Values estimated by a neural network for real and hypothetical materials:

compound, symmetry, method, result
C1 Cl1 Ru2, #166, ML-r2SCAN+rVV10, bulk modulus B_0 82 GPa
Au1 Cu1 O4 Zn1, #74, ML-r2SCAN, static ε_r 13.6